Surrogate-model predictions for known or invented materials

compound; space group; case; method; remark; result
amorphous Sb33Se30S37; -; -; ML-r2SCAN+rVV10; a learned potential made the glass; formation energy -0.13 eV/atom
titanium chromium carbide TiCr5C4; C2/m, no. 12; (10-2) surface plane; ML-RPBE; -; adsorption energy of N by RPBE -1.24 eV
(10-10)-oriented Cu2CdGeSe2S2 surface; P3, no. 143; -; ML-r2SCAN; -; ionization energy 5.19 eV
zirconium aluminum oxynitride glass (Zr0.85Al0.15O0.826N0.733); -; -; ML-r2SCAN; a learned potential made the glass; static dielectric constant 26.7
Pnnm IrSb2(010) on C2/m AlNbO4(110); -; -; ML-r2SCAN+rVV10 with HSE06 band edges; this method failed a lab check; electron barrier 1.55 eV
AgMg(110) on a ZnWO4(010) substrate; -; -; ML-r2SCAN+rVV10; this method failed a lab check; work of separation 1.01 J/m²
Mo3Re–amorphous ZrO2 interface; -; -; ML-r2SCAN; "a learned potential made the glass; this method failed a lab check"; effective work function 4.03 eV
ordered Mg0.25Hg0.75Te; P-43m, no. 215; Al atom occupying a Mg lattice site (Al_Mg), in the growth that favours it most; ML-r2SCAN+rVV10 with HSE06 band edges; further charges may be stable; formation energy with Fermi level in mid gap -0.25 eV
HgZn17PdTe18; Pmn21; (010) surface; an ML model of the study of adsorption in HSE06 (starting from r2SCAN's structures); -; adsorption energy of O by HSE06 2.08 eV
Ca2H3Br; P-3m1, no. 164; -; ML-r2SCAN; -; mean electron effective mass 0.69 m_e
strontium aluminum hafnium oxide Sr7Al6HfO18; R-3, no. 148; -; ML-GW (G0W0 from r2SCAN); -; estimated band gap 6.45 eV
lithium tantalum sulfide LiTaS3; P21/m, no. 11; -; ML-r2SCAN+rVV10; -; mean electron effective mass 0.69 m_e